Predictions of a model fitted to DFT for materials that may not exist.

Q: What does ML-r2SCAN give for hexagonal GaHf$_{2}$ZrN$_{4}$ in P6$_{3}$/mmc?
A: The DOS(E$_{F}$) is 0.252 per eV per atom.

Task: estimate the ML-r2SCAN result for hexagonal Gd$_{6}$RhP$_{2}$ in P-62m.
Answer: spectral width of the indefinite-permittivity range 0.000 eV

Q: What does ML-r2SCAN+rVV10 give for trigonal Th$_{2}$PON in P3m1?
A: The tensile modulus is 187 GPa.

Task: estimate the ML-r2SCAN+rVV10 result for Li3SbSe2S2 in C2.
Answer: predicted slope of E$_{g}$ versus the natural logarithm of volume 0.94 eV